These calculated values have been blurred a little, so none is exact

Compound  Space group  System  Theory  Remark  Result
Si-I  -  Sb_Si-N_i associate  approximate HSE06  -  binding energy (positive if they attract) (Fermi level at the valence band's top) 0.31 eV
hexagonal GeO2  -  P_Ge-P_Ge associate  approximate HSE06  the host may rearrange around P_Ge–P_Ge(0)  transition level above valence band (+2/0) 4.21 eV
3C-SiC  F-43m  C vacancy  approximate HSE06  -  transition level above valence band (+2/+1) 1.88 eV
m-ZrO2  -  Ga_Zr-Hf_Zr associate  approximate HSE06  the host may rearrange around Ga_Zr–Hf_Zr(+1); the host may rearrange around Ga_Zr(+1)  binding energy (positive if they attract) (Ga_Zr(+1) + Hf_Zr(0) → Ga_Zr–Hf_Zr(+1)) -0.25 eV
cubic CdTe  -  Ag_Cd-Ga_Cd associate  approximate HSE06  -  binding energy (positive if they attract) (between neutral defects) 1.31 eV
cubic Y2O3  -  Ge_Y-Hf_Y associate  approximate HSE06  -  binding energy (positive if they attract) (Fermi level at mid-gap) 0.06 eV
2H-AlN  -  C_N-Li_Al associate  approximate HSE06  C_N–Li_Al can rearrange into a lower defect  transition level above valence band (-2/-3) 4.13 eV
HfO2  Pca2_1, orthorhombic  La_Hf  approximate HSE06  -  transition level above valence band (0/-1) 1.05 eV